A fitted model's guesses for possibly hypothetical materials (not simulated directly)

Zr3GeO8 (001)/AlGaN2 (100) [wurtzite (11-20)] heterointerface
functional: ML-r²SCAN+rVV10 with HSE06 band edges
valence band offset E_v(film) − E_v(substrate): -1.39 eV

Cr2InS4 (space group Fd-3m)
functional: ML-r²SCAN+rVV10
formation energy per atom: -0.92 eV per atom

BBi2Cu3(011) (space group Ibam)
functional: ML-r²SCAN+rVV10
specific surface energy: 0.57 J m⁻²

O11Rh3Sb3 (space group Pn-3), neutral oxygen vacancy defect (v_O), O-rich limit
functional: ML-r2SCAN
energy of formation: 2.99 eV

C3Y4 (space group I-43d), temperature: 300
functional: ML-r2SCAN
lattice contribution to the thermal conductivity at 300 K (directional average, single isotope per element, r2SCAN + BTE): 3.8 W m⁻¹ K⁻¹

Ho2O7Si2 (space group C2/m)
functional: ML-r2SCAN
ion-clamped dielectric constant: 3.08

P4/nmm NaMgAs(001) on I-42m Cu2CdSnS4(001)
functional: ML-r²SCAN+rVV10 with HSE06 band edges
valence band offset E_v(film) − E_v(substrate): 0.52 eV

TaMoN on Si(111), with segregated Pd
functional: ML-r²SCAN with HSE06 band edges
remark: this method failed a lab check
electron Schottky barrier: 0.55 eV